Within ML-r2SCAN, Ba4N2HI (Pmn21) is found to have an effective mass of electrons of 1.0 m_0.

Within ML-r²SCAN+rVV10, single-layer MoTe2 contacted by Pd(100) is found to have an unrelaxed work of separation W_sep of 1.7 J/m^2.

Within ML-r2SCAN, Os3Al on a HfO2 substrate (remark: a learned potential made the glass; this method failed a lab check) is found to have an effective work function of the metal on the dielectric of 4.1 eV.

Within ML-r²SCAN+rVV10, AuSbS2 (Pccm) is found to have a hole mass of 0.6 m_0.

GaAs(110) (F-43m) covered by Pd3B(001) (Pnma) was studied in ML-r²SCAN+rVV10 (remark: this method failed a lab check), where its work of interfacial separation equals 1.8 J/m^2.

Within ML-r2SCAN, Ga2FSi2 (Pmm2) is found to have an ωp of 4.3 eV.

amorphous Be0.6Mg0.4O0.73N0.18 on SiGe was studied in ML-r²SCAN with hybrid band edges (remark: a learned potential made the glass; this method failed a lab check), where its conduction-band offset ΔEc (Be0.6Mg0.4O0.73N0.18 relative to SiGe) equals 2.3 eV.

Within ML-r2SCAN, the (01-18) surface of La4ScCAu2 (R-3m) is found to have a work function of 2.7 eV.

Within an ML model of a dielectric-dependent hybrid+SOC, the junction between Ba0.5Pb0.5Hf0.25Sn0.75O3 and PbHfO3, pseudomorphic on BaTiO3(001) (remark: this method failed a lab check) is found to have a valence-band offset (Ba0.5Pb0.5Hf0.25Sn0.75O3 minus PbHfO3) of -0.6 eV.

Within ML-r²SCAN+rVV10, Tl3IF2 (P21/m) is found to have an effective mass of electrons of 0.5 m_0.

Within ML-r2SCAN, trirutile NiSb2O6 (remark: without LO-TO splitting) is found to have an ω_max(Γ) of 797 1/cm.

Rb2Ba6Po3RuCl5F7 (P-1) was studied in ML-r²SCAN+rVV10, where its hole mass equals 4 m_0.